Surrogate-model predictions for known or invented materials:

With ML-r2SCAN+rVV10, we obtain for Ce(111) on top of YF3(111) (remark: this method failed a lab check) a work of separation of 1.0 J m-2.

Calculations on Cu3Au(111) on TiSi2(010) (C54 structure) with ML-r2SCAN+rVV10 (remark: this method failed a lab check) yield a work of separation of 2.8 J m-2.

Calculations on Pd(111) on top of MoC(10−10) with ML-r2SCAN+rVV10 (remark: this method failed a lab check) yield a work of separation of 4.4 J m-2.

With ML-r2SCAN+rVV10, we obtain for Os(0001) on top of CdF2(111) (remark: this method failed a lab check) a work of separation of 1.0 J m-2.

With ML-r2SCAN+rVV10, we obtain for Rh(111) on top of MgO(001) (remark: this method failed a lab check) a work of separation of 1.0 J m-2.

With ML-r2SCAN+rVV10, we obtain for Bi(0001) on top of LiCl(110) (remark: this method failed a lab check) a work of separation of 0.2 J m-2.

With ML-r2SCAN+rVV10, we obtain for Au(111) on top of Ti2N(101) (remark: this method failed a lab check) a work of separation of 3.1 J m-2.

Calculations on Ba(110) on top of YF3(010) with ML-r2SCAN+rVV10 (remark: this method failed a lab check) yield a work of separation of 0.5 J m-2.

With ML-r2SCAN+rVV10, we obtain for TiN(001) on NaCl(001) (rock salt structure) (remark: this method failed a lab check) a work of separation of 0.3 J m-2.

With ML-r2SCAN+rVV10, we obtain for Al(111) on top of B-terminated MoB2(0001) (remark: this method failed a lab check) a work of separation of 2.7 J m-2.

With ML-r2SCAN+rVV10, we obtain for Tl(0001) on top of Ni2Si(210) (remark: this method failed a lab check) a work of separation of 1.6 J m-2.

Calculations on Sn(100) on top of N-terminated Ti3AlN(001) with ML-r2SCAN+rVV10 (remark: this method failed a lab check) yield a work of separation of 1.6 J m-2.

With ML-r2SCAN+rVV10, we obtain for Ni(001) on top of InTaO4(010) (remark: this method failed a lab check) a work of separation of 1.8 J m-2.

Calculations on K(110) on top of YAlO3(100) with ML-r2SCAN+rVV10 (remark: this method failed a lab check) yield a work of separation of 0.6 J m-2.

With ML-r2SCAN+rVV10, we obtain for TiN(001) on top of LaOCl(001) (remark: this method failed a lab check) a work of separation of 0.3 J m-2.

Calculations on Fe(110) on top of YOF(0001) with ML-r2SCAN+rVV10 (remark: this method failed a lab check) yield a work of separation of 0.6 J m-2.

With ML-r2SCAN+rVV10, we obtain for Pb(001) on TiO2(101) (anatase structure) (remark: this method failed a lab check) a work of separation of 0.4 J m-2.

With ML-r2SCAN+rVV10, we obtain for Ce(001) on top of TiC(110) (remark: this method failed a lab check) a work of separation of 4.2 J m-2.

Calculations on Rh(001) on top of PtCoO2(11−20) with ML-r2SCAN+rVV10 (remark: this method failed a lab check) yield a work of separation of 3.0 J m-2.

With ML-r2SCAN+rVV10, we obtain for Co(0001) on Li2O(111) (antifluorite structure) (remark: this method failed a lab check) a work of separation of 0.7 J m-2.

With ML-r2SCAN+rVV10, we obtain for AgMg(110) on TaN(10−10) (tungsten carbide structure) (remark: this method failed a lab check) a work of separation of 1.6 J m-2.

Calculations on Ir(111) on LiYF4(101) (scheelite structure) with ML-r2SCAN+rVV10 (remark: this method failed a lab check) yield a work of separation of 0.5 J m-2.

With ML-r2SCAN+rVV10, we obtain for Ru(0001) on top of Sn-terminated Ti2SnC(0001) (remark: this method failed a lab check) a work of separation of 3.6 J m-2.

Calculations on Ti(0001) on top of HfGeO4(112) with ML-r2SCAN+rVV10 (remark: this method failed a lab check) yield a work of separation of 3.8 J m-2.